Estimates, from a fitted model

# ML-estimated volume per atom V₀ [Å³ per atom]; ML-estimated shear modulus [GPa]; ML-estimated elastic modulus E [GPa]
Ag3SBr0.6I0.4 = 22.6 11.1 30
Eu2Y9ClO15 = 15.36 59 150
Ag13O6W = 15.64 18.7 50
P5NiH20NO22 = 9.35 17.6 43
RbPPt5MoCl = 18.86 35.6 90
Mg2CuBi4O9 = 14.14 39.0 100
N0.75Sb1.25O5 (space group #55) = 13.64 30.9 79
Ag2AlSe2S = 23.4 14.6 40
Bi2Pb2Se2O11 = 15.09 30.3 79
CsDyH2N2SO9 = 13.64 13.6 35
Li0.12Co0.25Mg0.75O2 = 10.83 46.5 120
KFeSeO4I = 19.10 15.1 40
Zn7Cr9Sb8 = 18.38 33.8 90
VZn2BrO7 = 13.82 21.3 56
YIn2BrO4 = 15.74 41.8 110
NaB0.98Mn0.02F4 = 12.15 11.8 28
Mn7Mo6 (space group #166) = 13.58 93 240
TiCu2 = 13.34 54 150
BBa3HSe4 (space group #62) = 27.8 17.7 44
Sr2Eu2Cu8O13 = 12.78 39.0 100
NiH4C2N8O2 = 10.54 13.6 35
TiMnNi2S6 = 16.67 39.7 100
NaSiBiSe4 (space group P21/c) = 26.9 13.0 33
Na2GeH6O6 = 9.75 18.0 46